Estimated by a model fitted to DFT

Task: estimate the estimated r2SCAN+rVV10 result for C15 YRh₂(111) on a hexagonal Mg(0001) substrate.
Answer: work of separation 2.35 J/m²